At the ML-HSE06 level, Gd$_2$TiO$_5$ (010) (P2$_1$/c) (from the bulk band edges) shows a valence band maximum below the vacuum level of 7.5 eV.

At the ML-r2SCAN+rVV10 level, SrAg$_2$SiS$_4$ (001) (I$\bar{4}$2m) (from the bulk band edges) shows a valence band maximum below the vacuum level of 5.0 eV.

According to ML-HSE06, Sc$_2$S$_3$ (010) (Fddd) (from the bulk band edges) has a valence band maximum below the vacuum level of 6.1 eV.

At the ML-r2SCAN+rVV10 level, Rb$_{10}$Te$_3$SeCl$_2$ (21$\bar{3}$0) (P6$_3$mc) (from the bulk band edges) shows a valence band maximum below the vacuum level of 3.1 eV.

At the ML-HSE06 level, KGdPbSe$_4$ (20$\bar{1}$) (P2$_1$) (from the bulk band edges) shows a valence band maximum below the vacuum level of 5.1 eV.

According to ML-r2SCAN+rVV10, As$_2$O$_2$S (10$\bar{1}$4) (R$\bar{3}$m) (from the bulk band edges) has a valence band maximum below the vacuum level of 5.5 eV.

According to ML-HSE06, SrSc$_2$Se$_4$ (100) (Pnma) (from the bulk band edges) has a valence band maximum below the vacuum level of 4.8 eV.

At the ML-r2SCAN+rVV10 level, ScSnSbS$_5$ (12$\bar{1}$) (P2$_1$/m) (from the bulk band edges) shows a valence band maximum below the vacuum level of 5.7 eV.

According to ML-r2SCAN, As(IO$_3$)$_3$ (11$\bar{2}$0) (P6$_3$) (from the bulk band edges) has a valence band maximum below the vacuum level of 8.1 eV.

According to ML-HSE06, Pb$_3$SI$_3$Cl (112) (P4/m) (from the bulk band edges) has a valence band maximum below the vacuum level of 6.4 eV.

According to ML-r2SCAN, the (100) surface of RbInP2O7 (P21/c) (from the bulk band edges) has a valence band maximum below the vacuum level of 7.4 eV.

According to ML-HSE06, the (100) surface of HgMg2Se3 (Fdd2) (from the bulk band edges) has a valence band maximum below the vacuum level of 6.6 eV.